Task: estimate the ML-r2SCAN+rVV10 result for SrFeBi2 (P4/nmm).
Answer: hyperbolic bandwidth 0.736 eV

Q: What does ML-r2SCAN give for Y5ZrAl4 (P4/mmm) (remark: probably metallic, and in good metals electrons carry most of the heat)?
A: The minimum lattice thermal conductivity is 0.717 W/m-K.

Task: estimate the ML-r2SCAN result for SrCoSi3 (I4mm).
Answer: phonon contribution to the Helmholtz free energy (T = 298 K) 4 meV/atom

Task: estimate the ML-r2SCAN+rVV10 result for Fm-3m TiN(100) on P21/m ZrS3(001).
Answer: interface dipole potential step ΔV -2.17 eV

Q: What does ML-r2SCAN give for Y2PdIn3 (P63/mmc)?
A: The interband ε_2 at 1 eV is 29.5.

Task: estimate the ML-r2SCAN result for Sr2LaPd2 (R-3).
Answer: total magnetic moment per atom 0.002 μB/atom

Q: What does ML-r2SCAN+rVV10 give for CsNaSn2Br6 (R3)?
A: The ΔE(VB1–VB2) is 1.366 eV.

Task: estimate the ML-r2SCAN result for SiAg2Zn9 (R-3m).
Answer: interband ε_2 at 2 eV 34.8